ML estimates for known or invented materials (not simulated directly):

Formula & Method & Remark & Formation energy per atom (E$_{form}$) [eV per atom] \\
\hline
amorphous Si43Au20Al19Zr18 oxynitride with 50% N & ML-r²SCAN+rVV10 & a learned potential made the glass & -1.99 \\